crystal	symmetry	system	method	remark	result
AlGaAs2(110) covered by Ag	-	-	ML-r2SCAN meta-GGA	-	energy per unit interface area 0.92 J/m2
SnCN2	R-3m	Zn on N's site	ML-r²SCAN+rVV10 with HSE06 band edges	further charges may be stable	ε(+1/0) − E_v 1.13 eV
triclinic Mg8Se12SrZn3	P1	-	ML-r2SCAN meta-GGA	-	ε_∞ (r2SCAN) 4.67
Fe3Pd8	I4/mmm	-	ML-r2SCAN meta-GGA	-	free-carrier plasma frequency 5.05 eV
rhombohedral Li4RaSb2	R-3m	-	ML-r²SCAN+rVV10	-	hole effective mass m_h* 0.49 mₑ
Si0.85Mg0.15O1.02N0.55 glass	-	-	an ML model of a learned potential	-	mass density ρ_m 2.63 g/cc
RhTi7(CO3)16	P-1	-	ML-r2SCAN meta-GGA	-	electron effective mass m* 9.9 mₑ
monoclinic Al2O4Sr	P2_1/m	strontium diffusion via vacancies, ion charge: 2, path: the easiest	ML-r²SCAN on a learned potential's paths	-	migration energy barrier 1.47 eV
monoclinic Al3Er2N5	P2/m	-	ML-r²SCAN and HSE06	-	static ε_r 19.1
hexagonal K2S2	P-62m	-	ML-r²SCAN+rVV10	without LO-TO splitting	maximum zone-center phonon frequency (no LO-TO splitting) 483 1/cm
RbLaCdTe3	Cmcm	(010) surface	ML-r²SCAN+rVV10	-	ionisation energy 3.67 eV
monoclinic CsLa2PS2	C2/m	fluorine substituting for sulfur (F(S)), Δμ at the growth limit of lowest defect ΔH_f	ML-r²SCAN+rVV10 with HSE06 band edges	further charges may be stable	ΔH_f (E_F = E_VBM + E_g/2) -0.13 eV
monoclinic MnNiO3	C2/m	-	ML-HSE06 hybrid DFT	-	predicted band gap E_g 2.74 eV
InAs/AlAs0.3125P0.1875Sb0.5 heterojunction, coherently strained to (001)-oriented GaSb	-	-	ML-HSE06 + spin-orbit coupling	this method failed a lab check	barrier height for holes going from InAs to AlAs0.3125P0.1875Sb0.5 -0.03 eV
monoclinic CdCoP2Se6(100) surface	P2_1	-	ML-r²SCAN+rVV10	-	surface energy per unit area 0.33 J/m2
Sc2WTaC3	Cm	-	ML-r2SCAN meta-GGA	-	free-carrier plasma frequency 3.21 eV